Task: estimate the ML model of the study of a defect (r2SCAN, against HSE06's band edges) result for C(Bi) in Bi2O10Se3 in C2/c (remark: further charges may be stable).
Answer: energy of formation of the defect with the Fermi energy at the gap centre, in the growth limit that favours it 2.67 eV

Q: What does an ML model of the study of a defect (r2SCAN+rVV10, against HSE06's band edges) give for F on Se's site in Li4In6Se11 in C2 (remark: further charges may be stable)?
A: The energy of formation of the defect with the Fermi energy at the gap centre, in the growth limit that favours it is 1.28 eV.

Q: What does ML-r2SCAN+rVV10 with HSE06 band edges give for Be(Al) in AlCdCuTe3 in Cm (under the most favorable growth conditions for the defect) (remark: further charges may be stable)?
A: The defect formation enthalpy with the Fermi energy at midgap is -0.23 eV.

Q: What does an ML model of the study of a defect (r2SCAN, against HSE06's band edges) give for H(i) in hafnium germanate (HfGeO4) in Cmmm (remark: further charges may be stable)?
A: The energy of formation of the defect with the Fermi energy at the gap centre, in the growth limit that favours it is 0.12 eV.